Rough figures, taken from calculations and perturbed at random

compound  case  theory  remark  result
wurtzite GaN  Sc_Ga-N_i pair  approximate HSE06  -  E(+1/0) − E_VBM 1.62 eV
monoclinic HfO2  Ca_Hf-W_Hf complex  approximate HSE06  the host may rearrange around Ca_Hf(0)  binding energy, neutral complex from neutral partners 5.38 eV